Estimated by a model fitted to DFT

surrogate r²SCAN+rVV10 gives α-B6O (10-11) deposited on hexagonal sodium antimonide (0001) a work of separation of 1.75 J/m².